ML-r²SCAN gives Mg2Ag4GaGe (P4/mmm) an intensity reflection coefficient at 633 nm of 65.5 %.

ML-r²SCAN predicts that Pu50Si9Sn6Sb15 (C2/m) has an intensity reflection coefficient at 633 nm of 49.7 %.

ML-r²SCAN predicts that Sc4C2MgP (P-6m2) has an intensity reflection coefficient at 633 nm of 43.1 %.

ML-r²SCAN predicts that ScPtRhAl (F-43m) has an intensity reflection coefficient at 633 nm of 49.2 %.

ML-r²SCAN gives Be7Sn3P4 (C2/m) an intensity reflection coefficient at 633 nm of 47.4 %.

ML-r²SCAN predicts that Mg3Si3Ag2Pt4 (P4/mmm) has an intensity reflection coefficient at 633 nm of 62.2 %.

ML-r²SCAN gives Au2KSb (Fm-3m) an intensity reflection coefficient at 633 nm of 52.4 %.

ML-r²SCAN predicts that In3Co2Sc (P6/mmm) has an intensity reflection coefficient at 633 nm of 50.4 %.

ML-r²SCAN predicts that Pt2GaAl (Cm) has an intensity reflection coefficient at 633 nm of 52.6 %.

ML-r²SCAN gives In5Co2 (C2/m) an intensity reflection coefficient at 633 nm of 57.4 %.

ML-r2SCAN+rVV10 predicts that SnMnAu2Se4 (I-42m) has an intensity reflection coefficient at 633 nm of 27.2 %.

ML-r²SCAN predicts that Ba3Zn2InGe (Imm2) has an intensity reflection coefficient at 633 nm of 46.1 %.

ML-r²SCAN gives Zn11HfMg (C2/m) an intensity reflection coefficient at 633 nm of 61.6 %.

ML-r²SCAN gives PbIrTiY2 (Imm2) an intensity reflection coefficient at 633 nm of 48.5 %.

ML-r²SCAN predicts that Mn4HfB2 (Fm-3m) has an intensity reflection coefficient at 633 nm of 53.7 %.

ML-r²SCAN gives Ga2MgCa (R-3m) an intensity reflection coefficient at 633 nm of 60.3 %.